Output of a DFT surrogate for real and hypothetical materials.

MgZn2S3 (Cmc21), (010) surface
functional: ML-r2SCAN
surface energy per unit area: 0.5 J m⁻²

P63/mmc Nb2AlC(0001) on P21/m PbTi3O7(001)
functional: ML-r²SCAN+rVV10 with HSE06 band edges
remark: this method failed a lab check
electron injection barrier: 0.6 eV

tetragonal CrSb (P4/nmm), (0 0 1) surface
functional: ML-r2SCAN
E_vac − EF: 4.8 eV

monoclinic CdSbSr (C2/m)
functional: ML-r²SCAN+rVV10
predicted band gap: 0.5 eV

rhombohedral BiCS₃ (R3̄m)
functional: ML-HSE06
electronic dielectric constant: 8

amorphous Ge12Si26Te62
functional: an ML model of a learned potential
dens.: 4.5 g cm⁻³

film of indium oxide (100) (Ia3̄) on cadmium selenide (110) (F4̄3m)
functional: ML-r²SCAN+rVV10 with HSE06 band edges
valence band step from the substrate to the film: -1.7 eV

La3YSe6 (Ia-3), La migration by the vacancy mechanism, charge: 3, path: the easiest
functional: ML-HSE06 on a learned potential's paths
E_mig: 1.3 eV

triclinic InP₂SSi₃Sr (P1̄)
functional: ML-HSE06
predicted band gap: 0.9 eV

rhombohedral CuS₃Sb (R3̄), Mg atom occupying a Cu lattice site (MgCu)
functional: ML-r²SCAN+rVV10 with HSE06 band edges
remark: further charges may be stable
charge-state transition level (+/0) referenced to the VBM: 0.8 eV

ML α-In₂Se₃ (octahedral indium down) supported on ruthenium(101̄0)
functional: ML-r²SCAN+rVV10 with HSE06 band edges
remark: this method failed a lab check
electron injection barrier: 0.0 eV

tetragonal ordered KZn₀.₅Mg₀.₅C₂ (I4̄2m)
functional: ML-r²SCAN and r²SCAN+rVV10
static k value: 10

junction between AlSb₀.₆₂₅As₀.₃₇₅ and Zn₀.₄₃₇₅Mg₀.₅₆₂₅S₀.₁₈₇₅Se₀.₈₁₂₅ on InP(110)
functional: ML-HSE06 + spin-orbit coupling
remark: this method failed a lab check
conduction band step from the first layer to the second layer: -0.3 eV

AlB3C3 (R-3c), at 300 K
functional: ML-r2SCAN
kL (no isotope scattering): 59 W/m-K

triclinic Pb₆Se₁₁Sn₅ (P1̄), (0 0 1) surface
functional: ML-r2SCAN
surface energy per unit area: 0.2 J m⁻²

monoclinic As₁₂S₄Se₂₄Si₃V₂ (P2₁), As and Si on each other's sites, charge: 0
functional: ML-r²SCAN+rVV10
energy required to interchange two atoms on nearby lattice sites: 1.3 eV